Learned estimates of DFT results for known or invented materials

Crystal, Space group, System, Functional, Remark, Result
(010)-oriented As4Ni3Rh7Ta4 surface, #65, -, ML-RPBE, -, adsorption energy of CO calculated with the RPBE functional -0.59 eV
EuNaO8W2, #2, -, ML-DFT-r2SCAN, -, electron effective mass m* 38 m_e
Bi4PaScSr2, #10, -, ML-r2SCAN and r2SCAN+rVV10, -, optical dielectric constant 17.3
AlLiMg2Se3Te, #160, -, ML-DFT-r2SCAN, -, estimated electronic band gap 1.78 eV
AlSiYOx glass (Al:Si:Y = 44:37:19), -, -, an ML model of a learned potential, -, specific mass 3.10 g/cm^3
Cu2In2STe3, #5, Sn replacing In (Sn_In), ML-r2SCAN+rVV10 with HSE06 band edges, further charges may be stable, (1+/0) level relative to the valence band maximum 0.73 eV
Ra6Sr4Np3Fe4O25, Cm, -, ML-r2SCAN+U, -, estimated electronic band gap 1.06 eV
NZr on amorphous Al2O3, -, -, ML-DFT-r2SCAN, a learned potential made the glass, W_sep (unrelaxed) 2.01 J m-2